| Compound | Symmetry | Case | Functional | Ionization potential (IP) [eV] |
|---|---|---|---|---|
| monoclinic Cs$_3$TlY$_2$Te$_6$ (010) surface | C2/c, no. 15 | - | ML-r2SCAN | 4.17 |
| orthorhombic Na$_3$AlAs$_2$ (101) surface | Ibam, no. 72 | - | ML-r2SCAN+rVV10 | 3.50 |
| tetragonal YScH$_2$O$_2$ (110) surface | I$\bar{4}$2d, no. 122 | - | ML-r2SCAN | 5.61 |
| orthorhombic BaCa$_3$GeN$_4$ (101) surface | Pmma, no. 51 | - | ML-r2SCAN | 2.22 |
| tetragonal SrZn$_2$Al$_2$N$_4$ (120) surface | P4/m, no. 83 | - | ML-r2SCAN | 3.41 |
| rhombohedral zinc metatitanate (0001) surface | R$\bar{3}$, no. 148 | - | ML-r2SCAN | 6.59 |
| orthorhombic V$_2$TiO$_4$ (010) surface | Pnma, no. 62 | - | ML-r2SCAN+U | 3.57 |
| monoclinic Na$_2$TiO$_3$ (110) surface | C2/c, no. 15 | - | ML-r2SCAN | 4.90 |
| tetragonal Zn$_2$Be$_7$S$_8$ (110) surface | P$\bar{4}$m2, no. 115 | - | ML-r2SCAN | 5.40 |
| Bi2Br3Cl3 | P-421c | (001) surface | ML-r2SCAN+rVV10 | 7.62 |
| cubic Ca$_6$ZrSe$_8$ (100) surface | Fm$\bar{3}$m, no. 225 | - | ML-r2SCAN+rVV10 | 5.15 |
| NaCa2YTe4 | P2/m | (111) surface | ML-r2SCAN+rVV10 | 4.97 |
| orthorhombic Sc$_2$GaN$_3$ (100) surface | Pna2$_1$, no. 33 | - | ML-r2SCAN | 4.29 |
| monoclinic Ac$_2$Cu$_2$O$_5$ (112) surface | C2/c, no. 15 | - | ML-r2SCAN | 4.57 |
| BaPbSeBrF | P4/nmm | (001) surface | ML-r2SCAN+rVV10 | 5.66 |
| SbSiTe3 | R-3 | (0001) surface | ML-r2SCAN | 4.97 |
| monoclinic Na$_3$Ga$_2$RhO$_6$ (111) surface | C2/m, no. 12 | - | ML-r2SCAN | 3.72 |
| YO(NO3) | Pmmn | (001) surface | ML-r2SCAN | 8.01 |
| tetragonal HgMgTe$_2$ (001) surface | P$\bar{4}$m2, no. 115 | - | ML-r2SCAN | 5.74 |
| AlSeH | Pnma | (010) surface | ML-r2SCAN+rVV10 | 6.44 |
| monoclinic Ba$_6$La$_3$V$_2$W$_3$O$_{23}$ (100) surface | C2/m, no. 12 | - | ML-r2SCAN+U | 3.03 |
| RbBiO2 | C2/c | (110) surface | ML-r2SCAN | 3.55 |
| rhombohedral Na$_2$SiO$_4$ (21$\bar{3}$1) surface | R$\bar{3}$, no. 148 | - | ML-PBEsol | 4.45 |
| monoclinic AgBeAlTe$_3$ (010) surface | Cm, no. 8 | - | ML-r2SCAN | 5.35 |
| monoclinic Hf$_2$ON$_2$ (10$\bar{1}$) surface | C2, no. 5 | - | ML-r2SCAN | 4.99 |
| orthorhombic GaSeCl (010) surface | Pnnm, no. 58 | - | ML-r2SCAN+rVV10 | 7.56 |
| rhombohedral InTaO$_3$ (11$\bar{2}$0) surface | R$\bar{3}$, no. 148 | - | ML-r2SCAN | 5.11 |
| C12H10O12Pb3 | C2/c | (101) surface | ML-r2SCAN | 6.23 |
| monoclinic Cs$_3$LaCd$_2$SiSe$_7$ (010) surface | Pm, no. 6 | - | ML-r2SCAN+rVV10 | 4.20 |
| NiSnGe2O7 | P1 | (001) surface | ML-r2SCAN+U | 7.44 |
| monoclinic Na$_2$UNpN$_4$ (111) surface | P2/m, no. 10 | - | ML-r2SCAN | 2.71 |
| orthorhombic SrYO(BO$_3$) | Amm2, no. 38 | (031) facet | ML-r2SCAN+rVV10 | 5.27 |